Approximate values from a learned model for possibly hypothetical materials (not calculations)

barium orthostannate (#139), barium diffusion via vacancies, ion charge: 2, path: the easiest by ML-r2SCAN on a learned potential's paths -> barrier height for migration 1.8 eV
Al1 As2 Ga1 (#115), aluminum diffusion via vacancies, ion charge: 3, path: the easiest by ML-HSE06 on a learned potential's paths -> barrier height for migration 1.9 eV
SrYTlTe3 (Cmcm), Tl migration by the interstitial mechanism, charge: 1, path: the easiest by ML-r2SCAN+rVV10 on a learned potential's paths -> barrier height for migration 0.4 eV
Ga1 Ge3 Sr2 (#8), germanium diffusing interstitially, path: the easiest by ML-r2SCAN on a learned potential's paths -> barrier height for migration 0.3 eV
Ga1 Ge1 Sc1 (#157), scandium diffusing interstitially, path: the easiest by ML-r2SCAN on a learned potential's paths -> barrier height for migration 1.0 eV
C2 Nb1 Y3 (#166), yttrium diffusion via vacancies, path: the easiest by ML-r2SCAN on a learned potential's paths -> barrier height for migration 1.5 eV
In1 N5 Si3 (#9), indium diffusing interstitially, ion charge: 2, path: the easiest by ML-r2SCAN on a learned potential's paths -> barrier height for migration 1.0 eV
germanium monosulfide (#62), sulfur diffusion via vacancies, ion charge: -2, path: the easiest by ML-HSE06 on a learned potential's paths -> barrier height for migration 0.7 eV
Fe3SnC (Pm-3m), C migration by the vacancy mechanism, path: the easiest by ML-r2SCAN on a learned potential's paths -> barrier height for migration 3.3 eV
AuPb (P63/mmc), Au migration by the vacancy mechanism, path: the easiest by ML-r2SCAN on a learned potential's paths -> barrier height for migration 0.5 eV
LaEuO3 (Pnma), La migration by the vacancy mechanism, charge: 3, path: the easiest by ML-r2SCAN on a learned potential's paths -> barrier height for migration 2.2 eV
O8 Os1 Ti3 (#71), oxygen diffusion via vacancies, path: the easiest by ML-r2SCAN on a learned potential's paths -> barrier height for migration 1.3 eV
F1 Sb3 Sr5 (#140), strontium diffusing interstitially, ion charge: 2, path: the easiest by ML-r2SCAN+rVV10 on a learned potential's paths -> barrier height for migration 0.2 eV
LaCuO2 (R-3m), Cu migration by the vacancy mechanism, charge: 1, path: the easiest by ML-r2SCAN on a learned potential's paths -> barrier height for migration 1.6 eV
Ac1 S3 Sc1 (#161), sulfur diffusing interstitially, path: the easiest by ML-r2SCAN on a learned potential's paths -> barrier height for migration 0.4 eV
barium molybdate (#88), barium diffusion via vacancies, ion charge: 2, path: the easiest by ML-r2SCAN on a learned potential's paths -> barrier height for migration 1.6 eV